Calculated results with some random noise added

At the approximate DFT-HSE06 level, the Ga_As-Cu_Ga complex in zinc-blende GaAs (remark: Cu_Ga–Ga_As(+2) can rearrange into a lower defect; Cu_Ga–Ga_As can rearrange into a lower defect) shows a charge-state transition level (2+/0) referenced to the VBM of 0.44 eV.